Machine-learning estimates, not calculations

Formula, Case, Theory, Remark, Result
ZnSe, rhenium–cadmium defect pair (Re_Zn–Cd_Zn), ML-estimated HSE06, shallow levels aren't counted, trap level E_t − E_v (2+/+) 0.4 eV
MgO, titanium–phosphorus defect pair (Ti_Mg–P_O), ML-HSE06, shallow levels aren't counted, trap level E_t − E_v (2+/+) 1.34 eV
monoclinic HfO2, chromium–sulfur defect pair (Cr_i–S_O), surrogate HSE06, -, "pair binding energy (neutral pair from neutral constituents, energy released on pairing) 0.62 eV"
GaN, carbon–manganese defect pair (C_i–Mn_Ga), ML-predicted HSE06, -, "pair binding energy (neutral pair from neutral constituents, energy released on pairing) 1.91 eV"